(110)-oriented NiMoF6 surface (Fm-3m, No. 225), from the bulk band edges by ML-r²SCAN+U -> VBM depth below vacuum 7.63 eV
(11-20)-oriented gallium phosphide surface (P6_3mc, No. 186), from the bulk band edges by ML-hybrid DFT (HSE06) -> VBM depth below vacuum 5.59 eV